# Surrogate-model predictions for materials that may not exist (not calculations)

ML-r²SCAN+rVV10 predicts that SrCaCdAs2 (Cmc21) (at 300 K) has a lattice thermal conductivity along the c axis of 1.79 W m⁻¹ K⁻¹.